Machine-learning estimates for possibly hypothetical materials (not calculations)

| formula | space group | method | result |
|---|---|---|---|
| Sc8Ti12N2(N2)7(TiN2)12 | P-1 | ML-r2SCAN+rVV10 | cohesive energy (E_coh) 6.6 eV atom⁻¹ |
| Y5O4(TeO3)2Cl3 | No. 12 | ML-r2SCAN shifted to the HSE06 gap | energy at which direct absorption first reaches 1 per micrometre 5.1 eV |